Estimates for ideal, clean interfaces

ML-r²SCAN+rVV10 run on ThNi2(10-11)/Mo3Ge(110) interface finished: work of separation (WoS) = 3.89 J m-2
ML-r²SCAN+rVV10 run on P6/mmm ZrB2(0001) on Fd-3m YPt2(111) finished: work of separation (WoS) = 4.95 J m-2
ML-r²SCAN+rVV10 run on ThSe(100)/CrO2(100) interface finished: work of separation (WoS) = 3.21 J m-2
ML-r²SCAN+rVV10 run on Fm-3m LiBr(110) on Pnma YFeO3(100) finished: work of separation (WoS) = 1.14 J m-2
ML-r²SCAN+rVV10 run on HfW2(100)/HoAs(100) interface finished: work of separation (WoS) = 2.55 J m-2
ML-r²SCAN+rVV10 run on HfIr3(100)/BaMoO4(001) interface (remark: this method failed a lab check: work of separation) finished: work of separation (WoS) = 1.97 J m-2
ML-r²SCAN+rVV10 run on Sr(001) deposited on trigonal boria-type B2O3(01−11) (remark: this method failed a lab check: a work of adhesion's change between two substrates) finished: interfacial cleavage energy = 0.61 J m-2
ML-r²SCAN+rVV10 run on Pt(100)/CuSe2(010) interface finished: work of separation (WoS) = 2.18 J m-2
ML-r²SCAN+rVV10 run on Nb(110)/La2O2S(0001) interface (remark: this method failed a lab check: work of separation) finished: work of separation (WoS) = 1.62 J m-2
ML-r²SCAN+rVV10 run on Ta2Ni(110)/GaSb(110) interface (remark: this method failed a lab check: work of separation) finished: work of separation (WoS) = 2.85 J m-2
ML-r²SCAN+rVV10 run on TaN(10-10) [P-62m]/TlCl(110) interface (remark: this method failed a lab check: work of separation) finished: work of separation (WoS) = 1.6 J m-2
ML-r²SCAN+rVV10 run on bcc W(110)/SnSb2Te4(0001) interface (remark: this method failed a lab check: work of separation) finished: work of separation (WoS) = 2.01 J m-2
ML-r²SCAN+rVV10 run on ZnF2(100)/LaBr3(11-20) interface finished: work of separation (WoS) = 0.26 J m-2
ML-r²SCAN+rVV10 run on NiCl2(0001)/DyCl3(010) interface finished: work of separation (WoS) = 0.19 J m-2
ML-r²SCAN+rVV10 run on TaN(10-11) [P-6m2]/Al(110) interface finished: work of separation (WoS) = 3.78 J m-2
ML-r²SCAN+rVV10 run on W(110) deposited on TiAl-terminated antiperovskite-type Ti3AlN(111) (remark: this method has passed no lab check, and failed one on pairs that react) finished: interfacial cleavage energy = 5.55 J m-2
ML-r²SCAN+rVV10 run on SrH2(100)/MoO3(100) interface finished: work of separation (WoS) = 1.39 J m-2
ML-r²SCAN+rVV10 run on cubic SrZrO3(100)/KBr(100) interface finished: work of separation (WoS) = 0.45 J m-2
ML-r²SCAN+rVV10 run on Fm-3m Rh2P(110) on Pm-3m NbRh3(111) finished: work of separation (WoS) = 3.86 J m-2
ML-r²SCAN+rVV10 run on TmTl(110)/Sb2Te(0001) interface finished: work of separation (WoS) = 1.35 J m-2
ML-r²SCAN+rVV10 run on LaInO3(001)/BaZrO3(110) interface finished: work of separation (WoS) = 2.89 J m-2
ML-r²SCAN+rVV10 run on Pt2Ge3(001)/Ag3AsS3(11-20) interface (remark: this method failed a lab check: work of separation) finished: work of separation (WoS) = 1.16 J m-2
ML-r²SCAN+rVV10 run on P63/mmc NiSb(10-10) on P42/mnm MoO2(100) finished: work of separation (WoS) = 0.37 J m-2
ML-r²SCAN+rVV10 run on ZrN(100)/Pt(100) interface finished: work of separation (WoS) = 4.32 J m-2
ML-r²SCAN+rVV10 run on P-3m1 SiTe2(01-11) on P2/c GdTaO4(001) (remark: this method failed a lab check: work of separation) finished: work of separation (WoS) = 0.7 J m-2
ML-r²SCAN+rVV10 run on rhombohedral Al2O3(01-12)/Ca3BiN(100) interface finished: work of separation (WoS) = 1.62 J m-2
ML-r²SCAN+rVV10 run on Pm-3m MgAg(100) on I-42m Cu2CdGeSe4(001) (remark: this method failed a lab check: work of separation) finished: work of separation (WoS) = 1.37 J m-2
ML-r²SCAN+rVV10 run on Pnma Sb2Se3(100) on I41/a SrWO4(001) finished: work of separation (WoS) = 0.27 J m-2
ML-r²SCAN+rVV10 run on Co2FeAl(100)/cubic C(100) interface (remark: this method failed a lab check: work of separation) finished: work of separation (WoS) = 5.8 J m-2
ML-r²SCAN+rVV10 run on Ni(100)/SrSn(010) interface finished: work of separation (WoS) = 1.86 J m-2
ML-r²SCAN+rVV10 run on IrO2(100)/SrAgP(0001) interface (remark: this method failed a lab check: work of separation) finished: work of separation (WoS) = 1.91 J m-2
ML-r²SCAN+rVV10 run on TaO2(110)/ScAl3(111) interface finished: work of separation (WoS) = 1.87 J m-2